Calculated results with some random noise added

diamond-cubic Ge (Fd-3m), nearest-neighbor pair of Sb at a Ge site and P substituting for Ge
functional: approximate HSE06
binding energy in the neutral charge state: 0.54 eV